Surrogate-model predictions

P4/mmm NbIr(101) on P6/mmm YCu5(11-21) was studied in ML-r2SCAN+rVV10, where its work of separation equals 3.53 J/m².

C15 PrMg2(100) on an orthorhombic PdGe(101) substrate was studied in ML-r2SCAN+rVV10, where its work of separation equals 2.62 J/m².

hexagonal NbN(10-12) on a rhombohedral B6As(10-11) substrate was studied in ML-r2SCAN+rVV10 (remark: this method failed a lab check: work of separation), where its work of separation equals 3.21 J/m².

Fm-3m PaAs(100) on Fm-3m Au(110) was studied in ML-r2SCAN+rVV10, where its work of separation equals 2.18 J/m².

Within ML-r2SCAN+rVV10, tetragonal TaAs(001) on an orthorhombic SrNb6O16(010) substrate (remark: this method failed a lab check: work of separation) is found to have a work of separation of 2.9 J/m².

C2/m Sr2Ru3O10(10-1) on I4/mmm ZrAl3(001) was studied in ML-r2SCAN+rVV10, where its work of separation equals 4.67 J/m².

Within ML-r2SCAN+rVV10, monoclinic Ta6S(100) on an orthorhombic YGe(001) substrate is found to have a work of separation of 2.25 J/m².

Within ML-r2SCAN+rVV10, Ag(111)/BaO(110) (rock salt structure) (remark: this method failed a lab check: a work of adhesion's change between two substrates) is found to have a work of separation of 0.78 J/m².

Within ML-r2SCAN+rVV10, hexagonal La(0001) on a hexagonal TiB2(0001) substrate is found to have a work of separation of 4.22 J/m².

Within ML-r2SCAN+rVV10, cubic SrO(100) on a cubic Cs2PbCl6(100) substrate is found to have a work of separation of 0.24 J/m².

Within ML-r2SCAN+rVV10, body-centered tetragonal In(001) on a hexagonal YB2(11-20) substrate is found to have a work of separation of 2.07 J/m².

cubic DyH2(111) on a hexagonal Ti2AlC(0001) substrate was studied in ML-r2SCAN+rVV10, where its work of separation equals 2.59 J/m².

Within ML-r2SCAN+rVV10, P63mc Ru7B3(0001) on P-3m1 Li2CeP2(0001) (remark: this method failed a lab check: work of separation) is found to have a work of separation of 2.46 J/m².

Within ML-r2SCAN+rVV10, α-Pt2Si(112) on a cubic CoAl2O4(110) substrate (remark: this method failed a lab check: work of separation) is found to have a work of separation of 1.47 J/m².

Within ML-r2SCAN+rVV10, Fd-3m LiGa(110) on Fm-3m CaS(100) (remark: this method failed a lab check: work of separation) is found to have a work of separation of 0.52 J/m².

I41/amd ScPO4(110) on C2/c CaAl4O7(110) was studied in ML-r2SCAN+rVV10, where its work of separation equals 1.88 J/m².